Rough figures, taken from calculations and perturbed at random

Formula & Case & Theory & Result \\
\hline
rutile tin dioxide & zinc–fluorine defect pair ($\mathrm{Zn_{Sn}}$–$\mathrm{F_{O}}$) & approximate HSE06 & E$_b$ (neutral defects, energy cost of separating the pair) 3.62 eV \\
monoclinic hafnia & tin–nitrogen defect pair ($\mathrm{Sn_{Hf}}$–$\mathrm{N_{O}}$) & approximate HSE06 & (+2/+1) defect level above the top of the valence band 1.81 eV \\